- SrCa$_{6}$Ce$_{2}$H$_{6}$F$_{16}$ [Immm, #71]: ML-DFT-HSE06 predicted energy gap 3.86 eV
- Zr$_{3}$Sr$_{4}$As$_{4}$ [P$\bar{4}$3m, #215]: ML-DFT-HSE06 predicted energy gap 0.00 eV
- P3S8 [C2]: ML-G0W0 with spin-orbit coupling predicted energy gap 3.49 eV
- (NH$_{4}$)$_{2}$ThW$_{6}$(HS$_{3}$)$_{2}$(S$_{2}$)$_{4}$S$_{2}$Br$_{12}$ [P$\bar{1}$, #2]: ML-HSE06+D3 predicted energy gap 2.55 eV